1. tetragonal CuGaS2(110) covered by CaFe2O4-type SrY2O4(100): ML-r²SCAN+rVV10 (remark: this method failed a lab check) work of separation per unit area 0.9 J/m²
2. hexagonal yttrium nickel telluride (Y6NiTe2) (P-62m): ML-HSE estimated band gap 0.0 eV
3. a-Al0.53Hf0.26W0.21O1.945: ML-r²SCAN+rVV10 (remark: a learned potential made the glass) formation energy -3.1 eV per atom
4. CrCo3Pt4 (P-6m2): ML-r²SCAN shear modulus 93 GPa